These calculated values have been blurred a little, so none is exact.

Our approximate r²SCAN+rVV10 with HSE06 band edges estimate of the electron barrier from PtTeSe into BN for the BN/PtTeSe vdW heterojunction is about 3.09 eV.
System: the HfS₂/ZrS₃ vdW heterojunction; functional: approximate r²SCAN+rVV10 with HSE06 band edges; electron barrier from ZrS₃ into HfS₂: about -0.59 eV.
Density functional theory with approximate r²SCAN+rVV10 with HSE06 band edges puts the electron barrier from PbBi₂Te₄ into GaSe for GaSe on PbBi2Te4 at about 1.46 eV.
Entry for the BN/MoTeS vdW heterojunction: approximate r²SCAN+rVV10 with HSE06 band edges electron barrier from MoTeS into BN = 3.44 eV.
Within the approximate r²SCAN+rVV10 with HSE06 band edges approximation, the electron barrier from SnS into PtTeSe for PtTeSe on SnS takes the value about -0.8 eV.
For reference, the approximate r²SCAN+rVV10 with HSE06 band edges electron barrier from Mo₀.₅W₀.₅S₂ into MoSSe for the MoSSe/Mo₀.₅W₀.₅S₂ vdW heterojunction is about 0.40 eV.
Approximate r²SCAN+rVV10 with HSE06 band edges electron barrier from WS₂ into MoSeTe for the MoSeTe/WS₂ vdW heterojunction: about 0.58 eV.
Within the approximate r²SCAN+rVV10 with HSE06 band edges approximation, the electron barrier from Mo₀.₇₅W₀.₂₅Se₂ into PtSeTe for PtSeTe on Mo0.75W0.25Se2 takes the value 0.5 eV.
The approximate r²SCAN+rVV10 with HSE06 band edges electron barrier from BiI₃ into ZrNBr for ZrNBr on BiI3 is 0.41 eV.
Q: What is the approximate r²SCAN+rVV10 with HSE06 band edges electron barrier from BiOBr into GeH for the GeH/BiOBr vdW heterojunction? A: 1.52 eV.
Going by approximate r²SCAN+rVV10 with HSE06 band edges, the electron barrier from ZrNI into PtSeS for the PtSeS/ZrNI vdW heterojunction should be -0.34 eV.
Result for the LaOBr/AlOCl vdW heterojunction, approximate r²SCAN+rVV10 with HSE06 band edges level, electron barrier from AlOCl into LaOBr: -1.45 eV.
In approximate r²SCAN+rVV10 with HSE06 band edges, the electron barrier from BiI₃ into CdCl₂ associated with the CdCl₂/BiI₃ vdW heterojunction is about 1.14 eV.
Turning to the PtSTe/ZrS₂ vdW heterojunction (remark: unreliable, as it has next to no gap), the approximate r²SCAN+rVV10 with HSE06 band edges electron barrier from ZrS₂ into PtSTe amounts to 0.98 eV.
